These notes report only estimates from a machine-learned model of what the named methods would give, not calculations or measurements. Some random noise has been added.

Within the estimated r2SCAN approximation, the energy of segregation (dopant at the optimal interface site minus dopant in the semiconductor) for the S_i defect at an interface site in the TaB/Si(110) stack (remark: an idealized interface) takes the value -1.6 eV.
Result for a substitutional S atom at the junction of CaBi2 (relaxed from COD 7226121) and Si(001) (remark: an idealized interface), estimated r2SCAN level, segregation energy (minimum dopant energy over interface sites minus its energy within the semiconductor): -2.9 eV.
Our estimated HSE06 estimate of the pair stabilization energy (energy saved by combining two neutral defects into a neutral complex) for interstitial Sc and one B atom in an interstitial position in adjacent positions in the Al2O3 (R-3c) lattice is about 2.1 eV.
Property: pairwise binding energy; system: a single Ti interstitial taken up by a single Ga vacancy in zinc-blende GaAs (remark: all defects neutral); estimated HSE06 value: 4.65 eV.
Method: estimated r2SCAN; property: bulk-to-interface segregation energy; structure: one B atom in place of a host Si atom at the boundary between Si(001) and a film of amorphous Sc0.6La0.4O1.5 (remark: an idealized interface; a learned potential made the glass); value: about -0.59 eV.
According to estimated HSE06, the association energy (energy released on pairing, with all species neutral) for a complex of Re substituting for Si and substitutional F on the C site at nearest-neighbour separation in SiC (F-43m) equals about 1.96 eV.
Here the interstitial detachment energy (cost of moving the added interstitial far from the cluster, all species neutral) for a vacancy decorated with two As on adjacent substitutional sites in germanium after capturing a single B interstitial is given by estimated HSE06 as 4.1 eV.
With the estimated r2SCAN+rVV10 functional, the relaxed interfacial work of separation for Nb(110)/niobium monoxide-type NbO(110) with 11.0 atoms of N per square nanometre between film and substrate (remark: this method has passed no lab check, and failed one on pairs that react) works out to about 3.70 J/m².
Modelling an interstitial Nb atom adjacent to Pd on the Si sublattice in SiGe with estimated HSE06, one finds that the neutral complex binding energy is about 2.03 eV.
Using estimated r2SCAN, we find that the segregation energy for one Ag atom in an interstitial position at the interface of HfGe2 on Ge(001) (remark: an idealized interface) is about -1.7 eV.
The short answer is that the estimated HSE06 pair binding strength (energy by which the neutral pair lies below its separate neutral constituents) for an extra F atom between lattice sites and the Pt_Ge substitutional defect side by side in SiGe, ordered as zinc blende (the real alloy is random) is 0.46 eV.
At the estimated r2SCAN level, the bulk-to-interface segregation energy for the Al_i defect in the interfacial region of amorphous La0.8Si0.2O1.6/Si(001) (remark: an idealized interface; a learned potential made the glass) is -0.81 eV.
In this work, the defect-pair binding energy for an extra O atom between lattice sites and the Al_i defect on neighbouring sites in GeO2 (P3121) (remark: all defects neutral) at the estimated HSE06 level is 5.1 eV.
Question: For Ni(111) on Hf-ended SrHfO3(101) (orthorhombic perovskite structure) with an amount of S equivalent to 0.36 ML trapped beneath the film (remark: this method failed a lab check: a work of adhesion's change between two substrates), what is the work of separation (relaxed separated slabs minus the joined interface, per unit area, with the impurity on its preferred side) in estimated r2SCAN+rVV10? Answer: about 0.9 J/m².
The relaxed separation energy per unit area for TiN(001) on Ti-ended aluminium diboride-type TiB2(0001) with 9.5 O atoms per square nanometre between them (remark: not checked against measurements), according to estimated r2SCAN, is 1.4 J/m².
Estimated r2SCAN | an overlayer of Sn(100) on B-type pentoxide-type Nb2O5(111) with 6.9e14 atoms/cm² of Cl at the buried interface (remark: not checked against measurements) | work of separation after relaxation | 0.53 J/m2
Evaluating the sequential binding energy (energy with which the preformed neutral cluster holds one further neutral interstitial) for the Se4V complex in Si after capturing an interstitial Fe atom with estimated HSE06 gives about 1.22 eV.
